{"compound": "amorphous SiO2/HfO2 with an oxide layer of 75% Sr and 25% Sm", "method": "ML-r2SCAN meta-GGA", "remark": "a learned potential made the glass; this method failed a lab check; the HfO2 is largely crystalline", "threshold voltage shift ΔVth [V]": -1.026}
{"compound": "a-SiO2/a-HfO2 heterostructure with a ternary oxide interlayer of 75 cation% Ta and 25 cation% P", "method": "ML-r2SCAN meta-GGA", "remark": "a learned potential made the glass; this method failed a lab check; the HfO2 is largely crystalline", "threshold voltage shift ΔVth [V]": -0.307}
{"compound": "a-SiO2/a-HfO2 heterostructure with a ternary oxide interlayer of 75 cation% Po and 25 cation% V", "method": "ML-r2SCAN meta-GGA", "remark": "a learned potential made the glass; this method failed a lab check; the HfO2 is largely crystalline", "threshold voltage shift ΔVth [V]": -0.856}
{"compound": "a-SiO2/a-HfO2 heterostructure with a ternary oxide interlayer of 50 cation% B and 50 cation% Nb", "method": "ML-r2SCAN meta-GGA", "remark": "a learned potential made the glass; this method failed a lab check; the HfO2 is largely crystalline", "threshold voltage shift ΔVth [V]": -0.192}
{"compound": "amorphous SiO2/HfO2 with an oxide layer of 50% Gd and 50% Zr", "method": "ML-r2SCAN meta-GGA", "remark": "a learned potential made the glass; this method failed a lab check; the HfO2 is largely crystalline", "threshold voltage shift ΔVth [V]": -0.257}
{"compound": "amorphous SiO2/HfO2 with an oxide layer of 75% W and 25% Mg", "method": "ML-r2SCAN meta-GGA", "remark": "a learned potential made the glass; this method failed a lab check; the HfO2 is largely crystalline", "threshold voltage shift ΔVth [V]": -0.194}
{"compound": "amorphous SiO2/HfO2 with an oxide layer of 75% In and 25% Cs", "method": "ML-r2SCAN meta-GGA", "remark": "a learned potential made the glass; this method failed a lab check; the HfO2 is largely crystalline", "threshold voltage shift ΔVth [V]": -0.736}
{"compound": "amorphous SiO2/HfO2 with an oxide layer of 75% Zr and 25% Ga", "method": "ML-r2SCAN meta-GGA", "remark": "a learned potential made the glass; this method failed a lab check; the HfO2 is largely crystalline", "threshold voltage shift ΔVth [V]": -0.048}
{"compound": "a-SiO2/a-HfO2 heterostructure with a ternary oxide interlayer of 75 cation% Na and 25 cation% Ge", "method": "ML-r2SCAN meta-GGA", "remark": "a learned potential made the glass; this method failed a lab check; the HfO2 is largely crystalline", "threshold voltage shift ΔVth [V]": -1.225}
{"compound": "a-SiO2/a-HfO2 heterostructure with a ternary oxide interlayer of 75 cation% Ho and 25 cation% Y", "method": "ML-r2SCAN meta-GGA", "remark": "a learned potential made the glass; this method failed a lab check; the HfO2 is largely crystalline", "threshold voltage shift ΔVth [V]": -0.352}
{"compound": "a-SiO2/a-HfO2 heterostructure with a ternary oxide interlayer of 50 cation% B and 50 cation% Ho", "method": "ML-r2SCAN meta-GGA", "remark": "a learned potential made the glass; this method failed a lab check; the HfO2 is largely crystalline", "threshold voltage shift ΔVth [V]": -0.237}
{"compound": "amorphous SiO2/HfO2 with an oxide layer of 75% Be and 25% Sr", "method": "ML-r2SCAN meta-GGA", "remark": "a learned potential made the glass; this method failed a lab check; the HfO2 is largely crystalline", "threshold voltage shift ΔVth [V]": -0.315}
{"compound": "a-SiO2/a-HfO2 heterostructure with a ternary oxide interlayer of 75 cation% Lu and 25 cation% Mg", "method": "ML-r2SCAN meta-GGA", "remark": "a learned potential made the glass; this method failed a lab check; the HfO2 is largely crystalline", "threshold voltage shift ΔVth [V]": -0.264}
{"compound": "a-SiO2/a-HfO2 heterostructure with a ternary oxide interlayer of 50 cation% Po and 50 cation% Y", "method": "ML-r2SCAN meta-GGA", "remark": "a learned potential made the glass; this method failed a lab check; the HfO2 is largely crystalline", "threshold voltage shift ΔVth [V]": -0.736}
{"compound": "amorphous SiO2/HfO2 with an oxide layer of 75% Gd and 25% La", "method": "ML-r2SCAN meta-GGA", "remark": "a learned potential made the glass; this method failed a lab check; the HfO2 is largely crystalline", "threshold voltage shift ΔVth [V]": -0.506}
{"compound": "amorphous SiO2/HfO2 with an oxide layer of 75% Ag and 25% Mo", "method": "ML-r2SCAN meta-GGA", "remark": "a learned potential made the glass; this method failed a lab check; the HfO2 is largely crystalline", "threshold voltage shift ΔVth [V]": -0.859}